Estimated by a model fitted to DFT

Crystal  Symmetry  System  Method  Remark  Result
α-Al2O3  -  complex of a Nb atom occupying an Al lattice site and a C atom occupying an O lattice site  ML-estimated HSE06  -  E_bind (Fermi level in the middle of the gap, positive if bound) 2.69 eV
monoclinic HfO2  -  migration of the N interstitial, 1+ charge state  surrogate r²SCAN  -  migration barrier 2.17 eV
Si  Fd-3m  Br migration by the interstitial mechanism, diamond-cubic, charge -1  surrogate HSE06  -  migration barrier 1.09 eV
zinc-blende SiGe  -  complex of interstitial Ni and a B atom occupying a Si lattice site, an ordered alloy  surrogate HSE06  -  E_bind (Fermi level in the middle of the gap, positive if bound) 0.19 eV
2H-WSe2  P6_3/mmc  complex of a Ta atom occupying a W lattice site and a Si atom occupying a W lattice site  surrogate HSE06  shallow levels aren't counted  Ec − ε(0/-1) 1.38 eV
h-BN  -  complex of interstitial Li and a F atom occupying a N lattice site  ML-estimated HSE06  -  E_bind (neutral defects, positive if bound) 2.25 eV
orthorhombic YF3  -  migration of the Cr interstitial, 2+ charge state  ML-predicted r²SCAN  -  migration barrier 1.54 eV
cubic MgO  Fm-3m  complex of interstitial Cu and a N atom occupying an O lattice site  surrogate HSE06  -  E_bind ((N_O-Cu_i)^{0} formed from N_O^{-1} + Cu_i^{+1}, positive if bound) 1.23 eV
4H-SiC  P6_3mc  complex of interstitial Na and a Si vacancy  surrogate HSE06  shallow levels aren't counted  ε(-1/-2) − Ev 2.03 eV
zinc-blende GaAs  F-43m  C on Ga's site next to interstitial Li  ML-estimated HSE06  -  E_bind (neutral defects, positive if bound) 0.84 eV
monoclinic HfZrO4  Pc  complex of a N atom occupying an O lattice site and a Fe atom occupying a Zr lattice site, an ordered alloy  estimated HSE06  -  E_bind ((Fe_Zr-N_O)^{+2} formed from Fe_Zr^{-1} + N_O^{+3}, positive if bound) 1.58 eV
zinc-blende GaSb  -  migration of the Zr interstitial, 1+ charge state  ML-r²SCAN  -  migration barrier 1.74 eV
quartz (SiO2)  P3_221  complex of interstitial Cr and interstitial Be  ML-predicted HSE06  -  E_bind (neutral defects, positive if bound) 0.89 eV
argutite (GeO2)  -  complex of interstitial Mn and a Si atom occupying an O lattice site  ML-HSE06  shallow levels aren't counted  Ec − ε(+6/+3) 2.92 eV
alpha-SnO  P4/nmm  K on Sn's site next to interstitial Co  ML-estimated HSE06  shallow levels aren't counted  ε(+1/0) − Ev 0.58 eV
ceria (CeO2)  -  complex of an O vacancy and a Si atom occupying an O lattice site  ML-HSE06  shallow levels aren't counted  ε(+4/+2) − Ev 1.98 eV
bromellite (BeO)  -  complex of a Si atom occupying a Be lattice site and a Ga atom occupying a Be lattice site  surrogate HSE06  -  E_bind (neutral defects, positive if bound) 0.98 eV
monoclinic Ga2O3  -  complex of a Re atom occupying a Ga lattice site and a Na atom occupying a Ga lattice site  ML-estimated HSE06  -  E_bind ((Na_Ga-Re_Ga)^{-1} formed from Na_Ga^{-2} + Re_Ga^{+1}, positive if bound) 0.98 eV
wurtzite GaN  -  complex of a Re atom occupying a Ga lattice site and a Be atom occupying a Ga lattice site  ML-HSE06  -  E_bind (neutral defects, positive if bound) 2.75 eV
cubic Y2O3  Ia-3  complex of interstitial Fe and a Ge atom occupying an Y lattice site  ML-HSE06  shallow levels aren't counted  ε(+3/+2) − Ev 2.07 eV
2H-MoS2  P63/mmc  Mg on Mo's site next to Re on Mo's site  ML-predicted HSE06  -  E_bind ((Mg_Mo-Re_Mo)^{0} formed from Mg_Mo^{-1} + Re_Mo^{+1}, positive if bound) 0.64 eV
rhombohedral LaAlO3  R-3c  Cd on Al's site next to interstitial H  ML-HSE06  -  E_bind ((Cd_Al-H_i)^{+1} formed from Cd_Al^{0} + H_i^{+1}, positive if bound) 0.32 eV
cubic C  Fd-3m  complex of a F substitutional and a B substitutional  ML-predicted HSE06  -  E_bind ((B_C-F_C)^{+2} formed from B_C^{-1} + F_C^{+3}, positive if bound) 4.68 eV
C-type Sc2O3  -  complex of a S atom occupying an O lattice site and an In atom occupying a Sc lattice site  ML-HSE06  shallow levels aren't counted  ε(0/-2) − Ev 5.29 eV